Machine-learning estimates, not calculations

Within estimated HSE06, H at an interstitial site and one Al atom in an interstitial position side by side in sapphire (Al2O3) is found to have a binding energy (positive if they attract) (between neutral defects) of 4.62 eV.
Within estimated HSE06, the first-neighbour pair formed by an extra N atom between lattice sites and the F interstitial in monoclinic HfO2 is found to have a fixed-charge binding energy for F_i(-1) + N_i(-3) → F_i–N_i(-4) of -0.1 eV.